Approximate values from a learned model for real and hypothetical materials (not calculations):

We ran ML-r2SCAN+U on Ba₂SrCuCr₂F₁₄ (space group P1) (at 300 kelvin) and found that its phononic thermal diffusivity is 0.43 mm²/s.
When AuInCr4S8 (space group F-43m) (at 300 K) is calculated with ML-r2SCAN+rVV10, the phononic thermal diffusivity is 1.81 mm²/s.
When Cs₂BeZn₂WO₇ (space group Pnn2) (at 300 kelvin) is calculated with ML-DFT-r2SCAN, the phononic thermal diffusivity is 0.56 mm²/s.
We ran ML-DFT-r2SCAN on wurtzite-derived Zn₃WN₄ (at 300 kelvin) and found that its phononic thermal diffusivity is 15.7 mm²/s.
When BaLaAlSe4 (space group P212121) (at 300 K) is calculated with ML-DFT-r2SCAN, the phononic thermal diffusivity is 0.64 mm²/s.
We ran ML-DFT-r2SCAN on Dy2S3 (space group Pnma) (at 300 K) and found that its phononic thermal diffusivity is 1.70 mm²/s.
When BiOCl (space group P4/nmm) (at 300 kelvin) is calculated with ML-r2SCAN+rVV10, the phononic thermal diffusivity is 2.05 mm²/s.
When La₄AuO₇ (space group C2/m) (at 300 kelvin) is calculated with ML-DFT-r2SCAN, the phononic thermal diffusivity is 1.81 mm²/s.
When Ba₃YTlO₆ (space group R-3c) (at 300 kelvin) is calculated with ML-DFT-r2SCAN, the phononic thermal diffusivity is 1.58 mm²/s.
When TiNi₃RuSO₁₃ (space group Cm) (at 300 kelvin) is calculated with ML-r2SCAN+U, the phononic thermal diffusivity is 1.62 mm²/s.
When LaFeSe3 (space group Pnma) (at 300 K) is calculated with ML-r2SCAN+U, the phononic thermal diffusivity is 0.93 mm²/s.
When Ca₄As₂Se (space group Fd-3m) (at 300 kelvin) is calculated with ML-r2SCAN+rVV10, the phononic thermal diffusivity is 3.09 mm²/s.